{"formula": "Hf₂Ag₃Ni", "sg": "P3̄m1", "xc": "ML-r2SCAN meta-GGA", "states at the Fermi level [per eV per atom]": 0.486}
{"formula": "SrYAg₂Ga", "sg": "Fm3̄m", "xc": "ML-r2SCAN meta-GGA", "states at the Fermi level [per eV per atom]": 0.478}
{"formula": "Y₂RhIr₃Ge₄", "sg": "P4̄m2", "xc": "ML-r2SCAN meta-GGA", "states at the Fermi level [per eV per atom]": 0.434}
{"formula": "La₃Au₂", "sg": "P4/mbm", "xc": "ML-r2SCAN meta-GGA", "states at the Fermi level [per eV per atom]": 1.09}
{"formula": "V4LaNi5", "sg": "P4/mmm", "xc": "ML-r2SCAN meta-GGA", "states at the Fermi level [per eV per atom]": 0.87}
{"formula": "Pt₂VSe₂", "sg": "I4/mmm", "xc": "ML-r²SCAN+rVV10", "states at the Fermi level [per eV per atom]": 0.518}
{"formula": "TeRh3", "sg": "Pm-3m", "xc": "ML-r2SCAN meta-GGA", "states at the Fermi level [per eV per atom]": 0.73}
{"formula": "Ca₂RhPdPt", "sg": "Imm2", "xc": "ML-r2SCAN meta-GGA", "states at the Fermi level [per eV per atom]": 0.463}
{"formula": "Sr₄Cu₃In", "sg": "Pmm2", "xc": "ML-r2SCAN meta-GGA", "states at the Fermi level [per eV per atom]": 0.687}
{"formula": "MgZrTa₂ZnGa", "sg": "P4/nmm", "xc": "ML-r2SCAN meta-GGA", "states at the Fermi level [per eV per atom]": 0.490}
{"formula": "In2GaS4", "sg": "Fd-3m", "xc": "ML-r2SCAN meta-GGA", "states at the Fermi level [per eV per atom]": 0.273}
{"formula": "Sc₂CuZn", "sg": "Fm3̄m", "xc": "ML-r2SCAN meta-GGA", "states at the Fermi level [per eV per atom]": 0.668}